Estimates, from a fitted model

# ML-estimated band gap energy [eV]; ML-estimated bulk modulus B [GPa]
Cd3I2O18S4: 4.39 36
BeO0.36S0.64: 5.01 130
CsCuGd2Se4: 1.63 45
Ga4C3 (#166): 1.55 140
Ba2ZrMnO6: 2.39 150
Eu2CaGe2Se6O: 1.94 42
Rb4PbSe3: 2.00 15
Zr0.74Ti0.26SnSe3: 0.84 32
Al0.65Ga0.35N0.56Sb0.44: 1.03 100
Ir2Si3Rh0.6Se2.4: 1.03 160
Cu(GaO2)2: 2.66 180
K1.8Tl0.2Zn3Se4: 2.59 30
PtBr2: 1.87 19
Gd6WO12: 3.85 150
Na2SrGe0.95Si0.05S4: 3.83 34
Lu5InS9 (#2): 2.47 73
Hf0.05Sn0.95O2: 3.99 210
Ag2MgMnO4: 1.76 130
Sr2V4(HfO6)3: 2.89 69
K3RbTe4Sn: 1.61 12
MgZn3Se4: 2.97 60
Ag2CuPd0.7Pb0.3Cl6: 1.67 27
Y4FeSb2Se10: 0.69 55
SrTiRb6O6: 3.40 38